Output of a DFT surrogate for possibly hypothetical materials (not simulated directly):

amorphous HfO2-doped TeO2 (10 mol% HfO2) was studied in ML-r2SCAN with HSE06's shift (remark: a learned potential made the glass; this method failed a lab check), where its predicted optical band gap (Tauc) equals 3.59 eV.

Within ML-r2SCAN with HSE06's shift, amorphous Al2O3-B2O3-SiO2 (molar ratio 41.8:22.1:36.1) (remark: a learned potential made the glass; this method failed a lab check) is found to have a predicted optical band gap (Tauc) of 6.52 eV.

amorphous B0.52Y0.38Al0.1O0.6N0.6 was studied in ML-r2SCAN with HSE06's shift (remark: a learned potential made the glass; this method failed a lab check), where its predicted optical band gap (Tauc) equals 4.16 eV.

amorphous Bi48Al41Zr11 oxynitride with 50% N was studied in ML-r2SCAN with HSE06's shift (remark: a learned potential made the glass; this method failed a lab check), where its predicted optical band gap (Tauc) equals 2.62 eV.

amorphous As70Ge30 oxynitride with 36% N was studied in ML-r2SCAN with HSE06's shift (remark: a learned potential made the glass; this method failed a lab check), where its predicted optical band gap (Tauc) equals 3.46 eV.

amorphous Ta36W34Al30 oxide was studied in ML-r2SCAN with HSE06's shift (remark: a learned potential made the glass; this method failed a lab check), where its predicted optical band gap (Tauc) equals 4.30 eV.

amorphous Y2O3-ZrO2-HfO2 (molar ratio 25.8:51.6:22.6) was studied in ML-r2SCAN with HSE06's shift (remark: a learned potential made the glass; this method failed a lab check), where its predicted optical band gap (Tauc) equals 5.26 eV.

amorphous Ge76Zr24 oxide was studied in ML-r2SCAN with HSE06's shift (remark: a learned potential made the glass; this method failed a lab check), where its predicted optical band gap (Tauc) equals 5.04 eV.

amorphous Ca0.53Ti0.47O0.59N0.59 was studied in ML-r2SCAN with HSE06's shift (remark: a learned potential made the glass; this method failed a lab check), where its predicted optical band gap (Tauc) equals 3.28 eV.

Within ML-r2SCAN with HSE06's shift, amorphous Hf53Si29Sr18 oxide (remark: a learned potential made the glass; this method failed a lab check) is found to have a predicted optical band gap (Tauc) of 5.82 eV.

amorphous Y2O3-ZrO2-HfO2 (molar ratio 29:49:21.9) was studied in ML-r2SCAN with HSE06's shift (remark: a learned potential made the glass; this method failed a lab check), where its predicted optical band gap (Tauc) equals 5.28 eV.

Within ML-r2SCAN with HSE06's shift, amorphous Al2O3-Ta2O5-HfO2 (molar ratio 42.3:37.8:19.8) (remark: a learned potential made the glass; this method failed a lab check) is found to have a predicted optical band gap (Tauc) of 4.91 eV.

amorphous HfO2-K2O (molar ratio 94.7:5.3) was studied in ML-r2SCAN with HSE06's shift (remark: a learned potential made the glass; this method failed a lab check), where its predicted optical band gap (Tauc) equals 5.49 eV.

amorphous Ge94Nb4Al2 oxide was studied in ML-r2SCAN with HSE06's shift (remark: a learned potential made the glass; this method failed a lab check), where its predicted optical band gap (Tauc) equals 4.95 eV.

Within ML-r2SCAN with HSE06's shift, amorphous ZnO-GeO2-BaO (molar ratio 51:42:7) (remark: a learned potential made the glass; this method failed a lab check) is found to have a predicted optical band gap (Tauc) of 3.35 eV.

Within ML-r2SCAN with HSE06's shift, amorphous ZrO2-SiO2-HfO2-MgO (molar ratio 53:24:15:8) (remark: a learned potential made the glass; this method failed a lab check) is found to have a predicted optical band gap (Tauc) of 5.38 eV.

amorphous SiO2-Al2O3-ZnO-La2O3 (molar ratio 63.9:13:17.8:5.3) was studied in ML-r2SCAN with HSE06's shift (remark: a learned potential made the glass; this method failed a lab check), where its predicted optical band gap (Tauc) equals 6.14 eV.

amorphous Si91Mg9 oxynitride with 45% N was studied in ML-r2SCAN with HSE06's shift (remark: a learned potential made the glass; this method failed a lab check), where its predicted optical band gap (Tauc) equals 5.23 eV.

amorphous B36Ba26Si20Al18 oxide was studied in ML-r2SCAN with HSE06's shift (remark: a learned potential made the glass; this method failed a lab check), where its predicted optical band gap (Tauc) equals 6.36 eV.

amorphous Ge58Se30In12 was studied in ML-r2SCAN with HSE06's shift (remark: a learned potential made the glass; this method failed a lab check), where its predicted optical band gap (Tauc) equals 0.43 eV.

amorphous Si47Zr39La14 oxide was studied in ML-r2SCAN with HSE06's shift (remark: a learned potential made the glass; this method failed a lab check), where its predicted optical band gap (Tauc) equals 5.68 eV.

Within ML-r2SCAN with HSE06's shift, amorphous Sc86Al14 oxynitride with 29% N (remark: a learned potential made the glass; this method failed a lab check) is found to have a predicted optical band gap (Tauc) of 3.76 eV.

Within ML-r2SCAN with HSE06's shift, W89Sb11 glass (remark: a learned potential made the glass; this method failed a lab check) is found to have a predicted optical band gap (Tauc) of 2.75 eV.

amorphous Se43Te31As26 was studied in ML-r2SCAN with HSE06's shift (remark: a learned potential made the glass; this method failed a lab check), where its predicted optical band gap (Tauc) equals 1.00 eV.

amorphous S71Bi19Hf8P2 oxide was studied in ML-r2SCAN with HSE06's shift (remark: a learned potential made the glass; this method failed a lab check), where its predicted optical band gap (Tauc) equals 5.17 eV.

Within ML-r2SCAN with HSE06's shift, amorphous Mo35La30Al26Si9 oxide (remark: a learned potential made the glass; this method failed a lab check) is found to have a predicted optical band gap (Tauc) of 4.25 eV.

Within ML-r2SCAN with HSE06's shift, amorphous Sb28Hf17Se50Te5 (remark: a learned potential made the glass; this method failed a lab check) is found to have a predicted optical band gap (Tauc) of 1.35 eV.

amorphous Ge9Sb13Ga5Te73 was studied in ML-r2SCAN with HSE06's shift (remark: a learned potential made the glass; this method failed a lab check), where its predicted optical band gap (Tauc) equals 0.59 eV.

amorphous Nb2O5-HfO2-Ta2O5 (molar ratio 46.8:38.7:14.5) was studied in ML-r2SCAN with HSE06's shift (remark: a learned potential made the glass; this method failed a lab check), where its predicted optical band gap (Tauc) equals 4.28 eV.

amorphous Al2O3-Ta2O5-HfO2 (molar ratio 49:43.3:7.7) was studied in ML-r2SCAN with HSE06's shift (remark: a learned potential made the glass; this method failed a lab check), where its predicted optical band gap (Tauc) equals 4.90 eV.

Within ML-r2SCAN with HSE06's shift, amorphous Si85La15 oxide (remark: a learned potential made the glass; this method failed a lab check) is found to have a predicted optical band gap (Tauc) of 6.61 eV.

amorphous Al2O3-ZrO2-TiO2 (molar ratio 41.8:42.6:15.6) was studied in ML-r2SCAN with HSE06's shift (remark: a learned potential made the glass; this method failed a lab check), where its predicted optical band gap (Tauc) equals 4.44 eV.